Predictions of a model fitted to DFT for materials that may not exist (not first-principles results).

- BaAg₈P₄ in I4/m: ML-r²SCAN lowest plasmon 11.7 eV
- Sc₇Nb₄WC₁₁ in F4̄3m: ML-r²SCAN lowest plasmon 16.4 eV
- LaIrAg₂In in Imm2: ML-r²SCAN lowest plasmon 11.1 eV
- Ni2GaZn in Pnma: ML-r²SCAN lowest plasmon 15.4 eV
- SrCa₄ScNi₃Ge₄ in P4̄: ML-r²SCAN lowest plasmon 13.1 eV
- Sc₂Sr₂Hf in P4/mmm: ML-r²SCAN lowest plasmon 9.8 eV
- MgCo₃Al₂ in P4/mmm: ML-r²SCAN lowest plasmon 18.4 eV
- Y₂Bi₂Sn in P4/mbm: ML-r²SCAN lowest plasmon 14.0 eV
- Ca₃Au₃Sn in C2/m: ML-r²SCAN lowest plasmon 10.7 eV
- CrPdCu2 in P4/mmm: ML-r²SCAN lowest plasmon 10.5 eV
- La₄AlGeC₂ in P6̄m2: ML-r²SCAN lowest plasmon 11.4 eV
- La₄SbNAg₂ in R3̄: ML-r2SCAN+rVV10 lowest plasmon 11.4 eV
- Tl₃Pb₂NpTe₆ in C2/m: ML-r2SCAN+rVV10 lowest plasmon 13.7 eV
- Zr6Ga15Ag5Au10 in C2/m: ML-r²SCAN lowest plasmon 13.3 eV
- AgAl3 in R-3m: ML-r²SCAN lowest plasmon 14.6 eV
- TiCuAl₂ in P4/mmm: ML-r²SCAN lowest plasmon 16.5 eV
- CaHf2Pt2 in P4/nmm: ML-r²SCAN lowest plasmon 12.8 eV
- Sr₂PdAg₃Fe₄ in P4̄m2: ML-r²SCAN lowest plasmon 9.5 eV
- ScCuAu₂ in Pmmn: ML-r²SCAN lowest plasmon 11.6 eV
- LiPd₂Ag₃ in P4/mmm: ML-r²SCAN lowest plasmon 10.0 eV
- AuZr₄Zn₄ in I4/mmm: ML-r²SCAN lowest plasmon 14.7 eV
- Sr₂Sc₂Ti₂ZnN₃ in R3m: ML-r2SCAN+rVV10 lowest plasmon 12.1 eV
- LaRhGe in P2₁/c: ML-r²SCAN lowest plasmon 13.4 eV
- Ca₈Mg₄Zn₃NiAgPd₃ in P4/mmm: ML-r²SCAN lowest plasmon 9.9 eV